Surrogate-model predictions

[ML-estimated HSE06 hybrid DFT] diamond cubic silicon, complex of sodium in an interstitial position and manganese in an interstitial position (Naᵢ–Mnᵢ) (remark: shallow levels aren't counted): donor level (+/0) above Ev = 1.06 eV
[ML-estimated HSE06 hybrid DFT] θ-Al2O3 (C2/m), vacancy of Al next to interstitial Cu (remark: shallow levels aren't counted): double acceptor level (−/2−) above Ev = 3.1 eV
[ML-estimated HSE06 hybrid DFT] calcium fluoride (CaF₂) (Fm3̄m), complex of an yttrium-on-calcium substitution and a selenium-on-fluorine substitution (Y(Ca)–Se(F)) (remark: shallow levels aren't counted): donor level (+/0) above Ev = 3.59 eV
[ML-HSE06 hybrid DFT] molybdenite (molybdenum disulfide) (P6₃/mmc), complex of lithium in an interstitial position and a chlorine-on-sulfur substitution (Liᵢ–Cl(S)) (remark: shallow levels aren't counted): double donor level (2+/+) above Ev = 0.54 eV
[ML-predicted HSE06 hybrid DFT] α-quartz SiO2 (P3221), vacancy of Si next to interstitial Na (remark: shallow levels aren't counted): donor level (+/0) above Ev = 2.14 eV
[estimated HSE06 hybrid DFT] bixbyite indium oxide (Ia3̄), complex of a manganese-on-indium substitution and a germanium-on-indium substitution (Mn(In)–Ge(In)) (remark: shallow levels aren't counted): double donor level (2+/+) above Ev = 1.19 eV
[estimated HSE06 hybrid DFT] zircon-type ZrSiO₄, complex of vanadium in an interstitial position and a beryllium-on-zirconium substitution (remark: shallow levels aren't counted): triple donor level (3+/2+) above Ev = 0.23 eV
[estimated HSE06 hybrid DFT] 2H-tungsten disulfide (P6₃/mmc), complex of a gallium-on-tungsten substitution and an aluminum-on-tungsten substitution (Ga(W)–Al(W)) (remark: shallow levels aren't counted): double acceptor level (−/2−) above Ev = 0.57 eV
[estimated HSE06 hybrid DFT] cuprite cuprous oxide, complex of a sodium-on-copper substitution and a hafnium-on-copper substitution (Na(Cu)–Hf(Cu)) (remark: shallow levels aren't counted): acceptor level (0/−) above Ev = 2.01 eV
[surrogate HSE06 hybrid DFT] cubic Y2O3 (Ia-3), Cl on O's site next to a vacancy of O (remark: shallow levels aren't counted): double donor level (2+/+) above Ev = 3.97 eV
[ML-estimated HSE06 hybrid DFT] 4H-silicon carbide, complex of a magnesium-on-silicon substitution and a boron-on-carbon substitution (Mg(Si)–B(C)) (remark: shallow levels aren't counted): triple acceptor level (2−/3−) above Ev = 2.98 eV
[ML-predicted HSE06 hybrid DFT] m-zirconia, complex of an yttrium-on-zirconium substitution and an oxygen-on-zirconium antisite (Y(Zr)–O(Zr)) (remark: shallow levels aren't counted): triple acceptor level (2−/3−) above Ev = 3.54 eV
[ML-HSE06 hybrid DFT] HfZrO4 (Pc), Be on Hf's site next to S on O's site, an ordered alloy (remark: shallow levels aren't counted): transition level (0/2−) above Ev = 2.75 eV
[ML-HSE06 hybrid DFT] monoclinic gallium oxide, complex of the oxygen self-interstitial and the gallium self-interstitial (Oᵢ–Gaᵢ) (remark: shallow levels aren't counted): transition level (3+/+) above Ev = 1.72 eV
[ML-estimated HSE06 hybrid DFT] hexagonal lanthanum oxide (P3̄m1), complex of chlorine in an interstitial position and a hafnium-on-lanthanum substitution (Clᵢ–Hf(La)) (remark: shallow levels aren't counted): donor level (+/0) above Ev = 2.49 eV
[ML-HSE06 hybrid DFT] wurtzite GaN (P63mc), Be on Ga's site next to interstitial Cl (remark: shallow levels aren't counted): donor level (+/0) above Ev = 0.13 eV
[surrogate HSE06 hybrid DFT] carbon (C) (Fd3̄m), complex of a substitutional chlorine impurity and a substitutional boron impurity (Cl(C)–B(C)) (remark: shallow levels aren't counted): acceptor level (0/−) above Ev = 4.7 eV
[estimated HSE06 hybrid DFT] beta-Si3N4 (P63/m), Ca on Si's site next to Nb on Si's site (remark: shallow levels aren't counted): triple acceptor level (2−/3−) above Ev = 5.25 eV
[surrogate HSE06 hybrid DFT] zinc-blende SiGe (F-43m), B on Si's site next to Pd on Ge's site, an ordered alloy (remark: shallow levels aren't counted): double acceptor level (−/2−) above Ev = 1.02 eV
[ML-estimated HSE06 hybrid DFT] HfO2 (Pca21), Lu on Hf's site next to interstitial Fe (remark: shallow levels aren't counted): acceptor level (0/−) above Ev = 3.83 eV
[ML-HSE06 hybrid DFT] HfSiO4 (I41/amd), S on O's site next to a vacancy of Hf (remark: shallow levels aren't counted): transition level (2−/4−) above Ev = 3.55 eV
[ML-HSE06 hybrid DFT] cubic boron arsenide, complex of a nitrogen-on-arsenic substitution and a nitrogen-on-arsenic substitution (N(As)–N(As)) (remark: shallow levels aren't counted): double acceptor level (−/2−) above Ev = 1.69 eV
[ML-estimated HSE06 hybrid DFT] wurtzite AlN (P63mc), As on N's site next to Hf on Al's site (remark: shallow levels aren't counted): donor level (+/0) above Ev = 4.57 eV
[surrogate HSE06 hybrid DFT] IGZO (InGaZnO₄) (P2/m), complex of a strontium-on-gallium substitution and a rhenium-on-zinc substitution (Sr(Ga)–Re(Zn)), ordered mixed crystal (remark: shallow levels aren't counted): triple donor level (3+/2+) above Ev = 1.29 eV
[estimated HSE06 hybrid DFT] α-quartz germanium dioxide, complex of lithium in an interstitial position and a silicon-on-oxygen substitution (Liᵢ–Si(O)) (remark: shallow levels aren't counted): transition level (5+/3+) above Ev = 0.79 eV
[ML-predicted HSE06 hybrid DFT] diamond-cubic germanium (Fd3̄m), complex of sodium in an interstitial position and a substitutional phosphorus impurity (Naᵢ–P(Ge)) (remark: shallow levels aren't counted): transition level (2+/0) above Ev = 0.52 eV
[surrogate HSE06 hybrid DFT] wurtzite ZnO (P63mc), F on O's site next to interstitial Fe (remark: shallow levels aren't counted): double donor level (2+/+) above Ev = 1.87 eV